Estimates for ideal, clean interfaces

estimated r2SCAN+rVV10 gives Cmcm CrB(021) on I4/mcm TiSb2(112) an ideal work of separation (W_sep) of 3.76 J/m^2.